Approximate values from a learned model for known or invented materials (not simulated directly):

formula; symmetry; method; P-wave velocity V_P [km s⁻¹]
orthorhombic calcium telluride CaTe2; Pnnm; ML-r²SCAN; 3.42